Output of a DFT surrogate for real and hypothetical materials (not calculations).

ML-HSE06, on the structure from r²SCAN run on Nd2Ta3NbAl2S9O3 in Ima2, orthorhombic finished: electronic permittivity in HSE06 = 8.6
ML-r²SCAN and r²SCAN+rVV10 run on Ca3H2S4 in R-3m finished: electronic permittivity = 4.01
ML-HSE06 run on Ge3Te2O12 in R-3, rhombohedral finished: electronic permittivity = 3.27
ML-r²SCAN run on B5C6N5 in Cc, monoclinic finished: electronic permittivity by r2SCAN = 7.12
ML-r²SCAN and r²SCAN+rVV10 run on Al2SbAs in Imma, orthorhombic finished: electronic permittivity = 9.3
ML-r²SCAN run on C11H11BrO2 in P2/m, monoclinic finished: electronic permittivity by r2SCAN = 2.91
ML-r²SCAN run on CsBeVS3 in C2/m, monoclinic finished: electronic permittivity by r2SCAN = 5.24
ML-r²SCAN+U and PBEsol+U run on Ba2CrNbO6 in P63/mmc, hexagonal finished: electronic permittivity = 5.84
ML-r²SCAN+U+rVV10 and PBEsol+U run on TlFeI3 in Pnma, orthorhombic finished: electronic permittivity = 6.58
ML-HSE06 run on TlAl3N4 in Pmn21, orthorhombic finished: electronic permittivity = 5.14
ML-r²SCAN run on CdIr2Se4 in P-3m1 finished: electronic permittivity by r2SCAN = 16.4
ML-r²SCAN run on Rb6MnSe4N in Pca21, orthorhombic finished: electronic permittivity = 3.95
ML-HSE06 run on NaBe2(AlO3)F2 in C2, monoclinic finished: electronic permittivity = 2.19
ML-HSE06 run on MgIn2S4 (magnesium indium sulfide) in P63, hexagonal finished: electronic permittivity = 4.88
ML-HSE06, on the structure from r²SCAN+U run on K4Mg3Sn3Sb2O16 in Cm, monoclinic finished: electronic permittivity in HSE06 = 3.01
ML-HSE06 run on Gd2W2O9 in P21/c, monoclinic finished: electronic permittivity = 4.44